# Predictions of a model fitted to DFT for possibly hypothetical materials (not calculations)

[ML-r2SCAN] Rb2Mo3O9(TeO3) [P31c], Te and Mo on each other's sites, charge: 0: formation energy of a pair of neighbouring anti-site defects = 1.9 eV
[ML-r2SCAN] Y3MnFe2BC2 [P4/nmm], paired B-on-Y and Y-on-B antisites, charge: 0: formation energy of a pair of neighbouring anti-site defects = 5.4 eV
[ML-r2SCAN] Ca5Fe7GeB3 [Fmm2], paired B-on-Ca and Ca-on-B antisites, charge: 0: formation energy of a pair of neighbouring anti-site defects = 3.3 eV
[ML-r2SCAN] AgCr4Si2 [Pnnm], paired Cr-on-Si and Si-on-Cr antisites, charge: 0: formation energy of a pair of neighbouring anti-site defects = 1.7 eV
[ML-r2SCAN] Y3CP [C2/m], paired P-on-C and C-on-P antisites, charge: 0: formation energy of a pair of neighbouring anti-site defects = 1.6 eV
[ML-r2SCAN] Zr2MnFe3 [P6_3/mmc], paired Fe-on-Mn and Mn-on-Fe antisites, charge: 0: formation energy of a pair of neighbouring anti-site defects = 0.2 eV
[ML-r2SCAN+rVV10] InTlSb2 [I-42d], paired Tl-on-In and In-on-Tl antisites, charge: 0: formation energy of a pair of neighbouring anti-site defects = 0.2 eV
[ML-r2SCAN] GeAg [Cmcm], paired Ag-on-Ge and Ge-on-Ag antisites, charge: 0: formation energy of a pair of neighbouring anti-site defects = 0.3 eV
[ML-r2SCAN] Sc4Ir11 [P-1], Ir and Sc on each other's sites, charge: 0: formation energy of a pair of neighbouring anti-site defects = 2.0 eV
[ML-r2SCAN] Y3Cu13Pd2 [P6/mmm], paired Pd-on-Cu and Cu-on-Pd antisites, charge: 0: formation energy of a pair of neighbouring anti-site defects = 0.2 eV
[ML-r2SCAN] Sc6FeSb2 [P-62m], paired Fe-on-Sb and Sb-on-Fe antisites, charge: 0: formation energy of a pair of neighbouring anti-site defects = 1.4 eV
[ML-r2SCAN] NiGaO2 [P6_3/mmc], paired Ni-on-Ga and Ga-on-Ni antisites, charge: 0: formation energy of a pair of neighbouring anti-site defects = 1.2 eV
[ML-r2SCAN] PrNiCd4 [Cmcm], paired Cd-on-Ni and Ni-on-Cd antisites, charge: 0: formation energy of a pair of neighbouring anti-site defects = 0.8 eV
[ML-r2SCAN] Ti2Si [P63/mmc], Si and Ti on each other's sites, charge: 0: formation energy of a pair of neighbouring anti-site defects = 3.3 eV
[ML-r2SCAN] SbPd2Se3 [P-3m1], paired Pd-on-Sb and Sb-on-Pd antisites, charge: 0: formation energy of a pair of neighbouring anti-site defects = 1.5 eV
[ML-r2SCAN] Ba6Cu8Ni3Ge3As11 [Cm], paired Ni-on-Ge and Ge-on-Ni antisites, charge: 0: formation energy of a pair of neighbouring anti-site defects = 1.2 eV